Compound  Functional  Interfacial energy [J/m2]
CaSn3/SiGe(100) interface  ML-r²SCAN  0.33
Ir2Si/CdZnTe2(110) interface  ML-r²SCAN  1.19
Nb3Ir2/β-Ga2O3(100) interface  ML-r²SCAN  -0.01
ZrIr3/3C-SiC(100) interface  ML-r²SCAN  1.69
Rh2Si/CdS(0001) interface  ML-r²SCAN  1.18
TaC on GaAs(001)  ML-r²SCAN  1.28
LaPd5 on GaP(110)  ML-r²SCAN  -0.06
HfGa3/ZnO(0001) interface  ML-r²SCAN  -2.27
Ti3SiC2/diamond(111) interface  ML-r²SCAN  0.71
ScNiGa2 on InGaP2(001)  ML-r²SCAN  0.18
Ag3In/GaN(000-1) interface  ML-r²SCAN  1.30
ErSb on AlAs(001)  ML-r²SCAN  0.57
TiN on ZnS(110)  ML-r²SCAN  1.49
PdTe on AlGaSb2(001)  ML-r²SCAN  0.24
ScCu2Ga/diamond(111) interface  ML-r²SCAN  2.70
Ta2AlC on β-Ga2O3(100)  ML-r²SCAN  -1.23
HfW2/AlAs(001) interface  ML-r²SCAN  0.92
LaPt5 on ZnO(000-1)  ML-r²SCAN  0.35
TiAl2 on ZnS(001)  ML-r²SCAN  0.56
W5Si3 on 4H-SiC(0001)  ML-r²SCAN  2.24
Cu2As/AlN(0001) interface  ML-r²SCAN  1.72
PtGe/6H-SiC(000-1) interface  ML-r²SCAN  1.18
YPd3/GaN(000-1) interface  ML-r²SCAN  1.17
Nb3Ge/SiGe(100) interface  ML-r²SCAN  0.67
Mo2B on GaAs(001)  ML-r²SCAN  1.65
Nb3Ga/Si(100) interface, with interfacial C  ML-r²SCAN  0.46
NbAu2 on β-Ga2O3(100)  ML-r²SCAN  0.25
PtGe2/4H-SiC(000-1) interface  ML-r²SCAN  1.35
ScCu2Ga on AlN(000-1)  ML-r²SCAN  1.22
LuSi/β-Ga2O3(100) interface  ML-r²SCAN  -4.46
Pt3Si/AlN(0001) interface  ML-r²SCAN  1.45
ScCu2Ga/BP(110) interface  ML-r²SCAN  0.88